Estimates, from a fitted model

For each compound: ML-estimated Debye temperature [K]; ML-estimated atomic volume [Å^3]; ML-estimated highest phonon frequency [cm⁻¹]
Mo$_{2}$Nb | 367, 16.59, 313
LaPd$_{0.84}$Sb$_{1.224}$Bi$_{0.816}$ | 207, 26.4, 165
YbRh0.05Ag0.95Ni4 (F-43m) | 315, 14.04, 294
Pt$_{6}$V$_{6}$Dy | 336, 15.25, 300
Lu$_{0.2}$Cu$_{0.8}$MnSi | 452, 13.58, 414
Al1.21Ru0.79CrGa | 430, 13.79, 374
Os$_{4}$TiP$_{12}$ | 520, 14.81, 526
Sn$_{3}$Ca$_{5}$ | 262, 31.2, 220